ML-r2SCAN with HSE06 band edges gives a hydrogen interstitial (Hᵢ) in hafnium tungstate in P2₁3 (remark: further charges may be stable) a (1+/0) CTL above the VBM of 4.0 eV.
ML-r2SCAN predicts that melt-quenched amorphous Al₀.₅₁Si₀.₃₂La₀.₁₇O₁.₆₆ (remark: a learned potential made the glass) has an energy of formation of -3.2 eV atom⁻¹.
ML-r2SCAN0 gives Ca1 Hf3 O8 Sr1 in I-4 (remark: without LO-TO splitting) a maximum zone-center phonon frequency (no LO-TO splitting) of 751 cm-1.
ML-r2SCAN predicts that amorphous Si38N16Ni13C33 at 2.728 g/cm³ (remark: a learned potential made the glass) has an ε(0) of 13.
an ML model of the study of adsorption in HSE06 (starting from r2SCAN's structures) gives the Cu6 Li2 Mg2 O11(1 0 0) surface in Cmm2 an E_ads of CH₃ (HSE06) of -0.4 eV.
ML-r2SCAN gives GaPt in contact with HfO₂ (remark: a learned potential made the glass) an unrelaxed W_sep of 1.2 J/m^2.
ML-r2SCAN predicts that the Mg1 Se3 Zn2(1 3 -3) surface in Cc has an E_surf of 0.5 J/m^2.
ML-r2SCANh gives lead pyrophosphate in P-1 a static ε_r of 20.
ML-r2SCAN+rVV10 with HSE06 band edges predicts that KYS₂ (10-14) on YF₃ (101) has a band offset VBM(KYS₂) − VBM(YF₃) of 5.1 eV.
ML-r2SCAN predicts that S3 Y6 Zn2 in P-6m2 has a predicted E_gap of 0.0 eV.
ML-r2SCAN+rVV10 with HSE06 band edges gives a NiSi₂ (110) contact to 1L TiS₃ (remark: this method failed a lab check) a Schottky barrier height for electrons of 0.2 eV.
ML-r2SCAN+rVV10 predicts that Ac1 Al1 Cs1 O4 Rb1 in P-1 has a heat of formation of -2.8 eV atom⁻¹.